# Approximate values from a learned model for known or invented materials (not simulated directly)

When the LuVO₃(111) surface in Pnma, #62 is calculated with ML-r2SCAN+U, the surface formation energy is 1.66 J/m².
When TiVN₂ in Fd3̄m, #227 is calculated with ML-DFT (r2SCAN), the room-temperature resistivity is 46.3 μΩ·cm.
We ran ML-DFT (r2SCAN) on the amorphous SiO₂/HfO₂ interface with 3.6×10¹⁴ cations per cm² (50% Ga, 50% P) added as an oxide layer (remark: a learned potential made the glass; this method failed a lab check; the HfO2 is largely crystalline) and found that its shift in threshold voltage is -0.156 V.
When Sr₃La₂Al₁₀Cu₅Ge₅ in R3m, #160 is calculated with ML-DFT (r2SCAN), the ΔEf is -0.45 eV atom⁻¹.
When the Mg₂ScIn₂AgIr₃(101) surface in P1, #1 is calculated with ML-DFT (r2SCAN), the surface formation energy is 1.33 J/m².
We ran ML-DFT (r2SCAN) on the SrPd₂In(100) surface in Pnma, #62 and found that its r²SCAN adsorption energy of H is -0.42 eV.
When the interface between TiN (001) and HfO₂ (001) (tetragonal zirconia structure) is calculated with ML-r2SCAN+rVV10 with HSE06 band edges, the ΦBn is 1.25 eV.
When the In₀.₃₁₂₅Al₀.₆₂₅Ga₀.₀₆₂₅P/InₓAl₁₋ₓP (x = 0.3125) interface on a (001) In₀.₁₈₇₅Ga₀.₈₁₂₅P substrate is calculated with ML-HSE06 + spin-orbit coupling (remark: this method failed a lab check), the barrier height for holes going from In₀.₃₁₂₅Al₀.₆₂₅Ga₀.₀₆₂₅P to In₀.₃₁₂₅Al₀.₆₈₇₅P is 0.02 eV.
We ran an ML model of a learned potential on amorphous Al52Sb41Ti7 oxynitride with 10% N and found that its mass density ρm is 4.17 g/cm³.
We ran ML-r2SCAN+rVV10 on a SrMg (100)/ZrN (100) junction (remark: this method failed a lab check) and found that its ideal work of separation is 1.43 J/m².
When ordered AgIn₀.₅Ga₀.₅Se₀.₅S₁.₅ in P1, #1 is calculated with ML-DFT-PBEsol, the ΔEf is -0.43 eV atom⁻¹.
We ran ML-hybrid DFT (HSE06) on a V(W) center in WS₂ in P6₃/mmc, #194 (remark: further charges may be stable) and found that its (-1/0) CTL above the VBM is 0.41 eV.
We ran ML-DFT (r2SCAN) on the MnGa₃As₄(310) surface in P4̄3m, #215 and found that its r²SCAN adsorption energy of O is 0.20 eV.
We ran ML-DFT (r2SCAN) on Sr2MgCuZn2 in Ibam and found that its plasma frequency is 3.64 eV.
We ran an ML model of a dielectric-dependent hybrid + spin-orbit coupling on β-Al1.25Ga0.75O3/β-Al0.25In0.5Ga1.25O3 on β-In0.5Ga1.5O3(010) (remark: this method failed a lab check) and found that its barrier height for holes going from β-Al₁.₂₅Ga₀.₇₅O₃ to β-Al₀.₂₅In₀.₅Ga₁.₂₅O₃ is -0.13 eV.
We ran ML-r2SCAN+rVV10 on the interface between Sn (100) and ZrC (001) (rock salt structure) (remark: this method failed a lab check) and found that its ideal work of separation is 1.48 J/m².
When V₈As₇Ru₃Pt₇ in P3̄m1, #164 is calculated with ML-DFT (r2SCAN), the plasma frequency is 1.86 eV.
We ran an ML model of a learned potential on amorphous As33Te54S13 and found that its mass density ρm is 5.09 g/cm³.
We ran ML-DFT (r2SCAN) on HfZrBiAs in P6̄m2, #187 and found that its shear modulus μ is 61 GPa.
We ran ML-r2SCAN+rVV10 with HSE06 band edges on SnSe₂ (0001)/Cu₂CdGeSe₄ (001) and found that its barrier height for holes going from SnSe₂ to Cu₂CdGeSe₄ is -0.75 eV.
We ran ML-RPBE on the La₂Pd₂Pb(201) surface in P4/mbm, #127 and found that its Ead of H using RPBE is -0.30 eV.
We ran ML-hybrid DFT (HSE06) on the SrO(100) surface in Pbcm, #57 (from the bulk band edges) and found that its ionization potential is 4.28 eV.
We ran ML-DFT (r2SCAN) on W₅AuBi in P4mm, #99 and found that its room-temperature resistivity is 28.9 μΩ·cm.
We ran ML-r2SCAN+rVV10 on the Ba₃BiPO₄(110) surface in Cmcm, #63 (from the bulk band edges) and found that its ionization potential is 2.96 eV.
We ran ML-r2SCAN+rVV10 on Ba4GeSiAs8 in I-4 and found that its shear modulus μ is 23.5 GPa.
We ran ML-r2SCAN+U on Bi₂MgMnO₆ in P4mm, #99 and found that its conduction-band effective mass is 0.58 m₀.
We ran ML-r2SCAN+U on a single Mn ↔ Ca site swap in Ca₄MnO₅ in C2/m, #12 (charge: 0) and found that its swap energy ΔE_swap for two nearby atoms is 1.16 eV.
We ran ML-DFT (r2SCAN) on the La₄N(310) surface in Pm3̄m, #221 and found that its electron work function is 2.62 eV.
We ran an ML model of a dielectric-dependent hybrid + spin-orbit coupling on the KNbO₃/BiGaO₃ interface on a (001) AgTaO₃ substrate (remark: this method failed a lab check) and found that its barrier height for electrons going from KNbO₃ to BiGaO₃ is 1.11 eV.
When a V(N) (q = 0) center in Ta₃GaMo₄N₁₂ in P6₃mc, #186 (at the N-rich extreme) is calculated with ML-DFT (r2SCAN), the ΔEf is 0.91 eV.
When NiPd₉Zn₂ in P4/mmm, #123 is calculated with ML-DFT (r2SCAN), the plasma frequency is 4.48 eV.
We ran ML-DFT (r2SCAN) on the Nd₃InN(100) surface in Pm3̄m, #221 and found that its surface formation energy is 1.00 J/m².